Rough figures, taken from calculations and perturbed at random

With approximate HSE06, we obtain for an aluminum–tantalum defect pair (Al_{Zr}–Ta_{Zr}) in monoclinic ZrO2 an association energy (positive = bound) for Al_{Zr}′ + Ta_{Zr}× -> (Al_{Zr}-Ta_{Zr})′ of -0.19 eV.

With approximate r2SCAN, we obtain for Ag migration by the interstitial mechanism in HfO2 [P21/c] (monoclinic, charge +2, unpaired electrons: 1) an Em in the (1 0 0) plane of 2.99 eV.